Estimates for ideal, clean interfaces

crystal	functional	work of separation [J/m²]
ScB2(11-20) [P6/mmm]/MoC(10-10) [P-6m2] interface	surrogate r2SCAN+rVV10	4.52